Machine-learning estimates for known or invented materials (not calculations)

With ML-GGA-PBEsol, we obtain for the (10$\bar{1}$0) face of hexagonal AgNbMgSrB$_4$ [P6$_3$/mmc] a surface energy of 1.44 J/m2.
With an ML model of the study of a defect (r2SCAN, against HSE06's band edges, with one trapped carrier's self-interaction removed), we obtain for a Pd interstitial defect in orthorhombic calcium titanium oxide [Pnma] (remark: further charges may be stable) a defect's formation energy in mid-gap, under the growth that favours it of 2.95 eV.
Calculations on a H interstitial defect in orthorhombic GaCd$_2$AgS$_4$ [Pmn2$_1$] (at the chemical potential limit most favorable to the defect) with ML-r2SCAN with HSE06 band edges (remark: further charges may be stable) yield a formation energy with Fermi level in mid gap of 1.16 eV.
Calculations on tetragonal MnGa(001) deposited on cubic Gd$_2$O$_3$(110) with ML-r2SCAN+rVV10 with HSE06 band edges (remark: this method failed a lab check; 4f levels left out) yield an electron barrier of 1.38 eV.
Calculations on triclinic MnMgB$_2$O$_5$ [P$\bar{1}$] with ML-r2SCAN+U (remark: without LO-TO splitting) yield a highest zone-center phonon frequency of 1434 cm-1.
Calculations on a neutral O vacancy in SrO2 [I4/mmm] (O-rich) with ML-r²SCAN yield a formation energy of 0.57 eV.
Calculations on Ga3Co2BP6 [I-42d] with ML-HSE yield a formation energy of -0.38 eV/atom.
Calculations on a substitutional N impurity at the O site in orthorhombic AgK$_3$O$_2$ [Ibam] (at the chemical potential limit most favorable to the defect) with ML-r2SCAN with HSE06 band edges (remark: further charges may be stable) yield a formation energy with Fermi level in mid gap of 3.89 eV.
With ML-r2SCAN+rVV10 with HSE06 band edges, we obtain for hexagonal Mg(0001) deposited on hexagonal AlN(10$\bar{1}$0) (remark: this method failed a lab check) an electron barrier of 2.67 eV.
Calculations on Fd-3m SrPd2(111) on P63mc GaN(10-10), fit 2 with ML-r2SCAN+rVV10 (remark: this method failed a lab check) yield a work of separation of 1.98 J/m².
Calculations on a-SiO$_2$-Ta$_2$O$_5$ (26.6 mol% Ta$_2$O$_5$, balance SiO$_2$) with ML-r²SCAN (remark: a learned potential made the glass) yield an estimated gap with tail states of 4.05 eV.
Calculations on double-layer VIrSe$_4$ with ML-r2SCAN+rVV10 (remark: this method failed a lab check) yield a work of separation of 0.375 J/m².
Calculations on a film of TaTl on a-ZrO$_2$ with ML-r²SCAN (remark: a learned potential made the glass; this method failed a lab check) yield an effective work function of 4.02 eV.
With ML-GGA-PBEsol, we obtain for the (131) surface of PtZn2Ga8 [C2/m] a surface energy of 0.68 J/m2.
Calculations on monoclinic BiHoSr$_2$O$_6$ [P2$_1$/c] with ML-r²SCAN yield a formation energy of -2.70 eV/atom.
Calculations on P4/mmm BaNb4O6(001) on Fm-3m Cu(111) with ML-r2SCAN+rVV10 (remark: this method failed a lab check) yield a work of separation of 1.41 J/m².